A fitted model's guesses for known or invented materials (not simulated directly)

## SrMgMo2O8 (P-3m1, No. 164)
ML-r2SCAN results
highest infrared-active longitudinal optical mode frequency: 989 1/cm

## BaCaNb2O7 (Pnma, No. 62)
ML-HSE06 results
birefringence: 0.08

## InAs0.3125P0.6875/In0.3125Al0.375Ga0.3125As on GaP(001)
ML-HSE06 with spin–orbit coupling results
estimated bandgap of In0.3125Al0.375Ga0.3125As: 1.3 eV

## Ce8Zn3GeBr10 (C222, No. 21)
ML-r2SCAN+rVV10 results
minimum plasma frequency: 0.2 eV

## LuNbO4 (Pnc2)
ML-r2SCAN results
maximum piezoelectric strain constant in shear: 23 pC/N

## AgTiVO5 (P21/m, No. 11)
ML-r2SCAN shifted to the HSE06 gap with spin–orbit coupling results
n at 589 nm: 2.4

## RuW2Se4 (R-3c, No. 167)
ML-r2SCAN+rVV10 results
average phonon wavenumber: 182 1/cm

## AgGaPbS4 (I-4, No. 82)
ML-r2SCAN results
vibrational part of the static dielectric constant: 4.6

## TbMo6S8 (R-3, No. 148)
ML-r2SCAN results
characteristic Debye temperature Θ: 354 K

## Ac(OH)Br2 (P21/m, No. 11)
ML-r2SCAN+rVV10 shifted to the HSE06 gap results
birefringence Δn at long wavelengths: 0.04

## K2NpSe3 (C2/m, No. 12), temp. 300 K
ML-r2SCAN+rVV10 results
anharmonic phonon linewidth as a percentage of phonon frequency (weighted by heat capacity): 1.7

## AgTl4F5 (I41/a)
ML-r2SCAN results
r2SCAN-calculated gap in the absence of spin-orbit effects: 2.6 eV